Pm-3m YPd3(100) on Fm-3m SrO(100), fit 2 by ML-r²SCAN+rVV10 with HSE06 band edges (remark: this method failed a lab check) -> barrier height Φ_Bn 1.8 eV
melt-quenched amorphous Si₃₅.₅La₄.₈O₂₂.₇N₃₇ by ML-r²SCAN+rVV10 (remark: a learned potential made the glass) -> mass density ρ_m 3.4 g/cm³
strontium selenide(110) surface (Pm3̄n, #223), from the bulk band edges by ML-r²SCAN+rVV10 -> VBM depth below vacuum 4.1 eV
melt-quenched amorphous (Ti₀.₉₈Si₀.₀₂)O₂ by ML-r²SCAN with HSE06's shift (remark: a learned potential made the glass; this method failed a lab check) -> estimated Tauc gap 4.0 eV